Estimated by a model fitted to DFT

polar orthorhombic HfO2, single F atom replacing O directly beside a single Nb atom replacing Hf; ML-estimated HSE06 (remark: shallow levels aren't counted); -4/-5 transition level relative to the CBM (downward) 0.17 eV
β-Si3N4, Sn_Si-Zn_Si complex; ML-estimated HSE06 (remark: shallow levels aren't counted); transition level below conduction band (-2/-4) 0.79 eV